Approximate values from a learned model for materials that may not exist:

When a neutral Hf vacancy in La4Hf3O12 (P-1) (Hf-rich) is calculated with ML-r2SCAN, the defect formation energy is 15.45 eV.

We ran ML-r2SCAN on a neutral Cu monovacancy (V_Cu) in Au3 Cu2 Hf1 S8 (Pmna) (Cu-rich conditions) and found that its defect formation energy is 1.52 eV.

We ran ML-r2SCAN on a neutral O monovacancy (V_O) in C1 O4 Zr1 (Pmm2) (O-rich conditions) and found that its defect formation energy is 4.34 eV.

We ran ML-r2SCAN on a neutral S monovacancy (V_S) in Al2 S4 Zn1 (I-4) (S-rich conditions) and found that its defect formation energy is 3.87 eV.

We ran ML-r2SCAN+U on a neutral O vacancy in Li3Mg5Ti14Si2O32 (P1) (O-rich) and found that its defect formation energy is 6.03 eV.

When a neutral O monovacancy (V_O) in O4 Pd1 Sc2 (P21/c) (O-rich conditions) is calculated with ML-r2SCAN, the defect formation energy is 3.36 eV.

We ran ML-r2SCAN on a neutral O monovacancy (V_O) in Ba7 Cs1 Nb4 O24 Sc4 (P-43m) (O-rich conditions) and found that its defect formation energy is 0.15 eV.

When a neutral O monovacancy (V_O) in Fe1 O4 Ta1 (I41md) (O-rich conditions) is calculated with ML-r2SCAN, the defect formation energy is 4.43 eV.

We ran ML-r2SCAN on a neutral O monovacancy (V_O) in Ni2 O6 Pa1 Y1 (P21/c) (O-rich conditions) and found that its defect formation energy is 5.18 eV.

When a neutral monovacancy (V_Co) in Co (P63/mmc) (Co-rich conditions) is calculated with ML-r2SCAN, the defect formation energy is 1.69 eV.

We ran ML-r2SCAN+rVV10 on a neutral Ce monovacancy (V_Ce) in Ce1 S4 Tl5 (C2/m) (Ce-rich conditions) and found that its defect formation energy is 5.26 eV.

When a neutral Ge monovacancy (V_Ge) in Ge1 Sc2 Te4 (R-3m) (Ge-rich conditions) is calculated with ML-r2SCAN, the defect formation energy is 0.41 eV.